Surrogate-model predictions

surrogate r2SCAN+rVV10 run on Pm-3m ScPt3(100) on F-43m CdTe(100) (remark: this method failed a lab check: work of separation) finished: separation work = 1.99 J/m2